Machine-learning estimates, not calculations

When Pd(111) on TeO2(101) (paratellurite structure) is calculated with surrogate r2SCAN+rVV10 (remark: this method failed a lab check: a work of adhesion's change between two substrates), the work of separation is 1.11 J/m².
We ran surrogate r2SCAN+rVV10 on hexagonal Pm(0001) deposited on C49 ZrSi2(001) and found that its work of separation is 2.74 J/m².
When cubic CoGa(110) deposited on tetragonal CuInSe2(103) is calculated with surrogate r2SCAN+rVV10 (remark: this method failed a lab check: work of separation), the work of separation is 1.48 J/m².
When cubic BeS(110) deposited on tetragonal BaO2(001) is calculated with surrogate r2SCAN+rVV10, the work of separation is 0.44 J/m².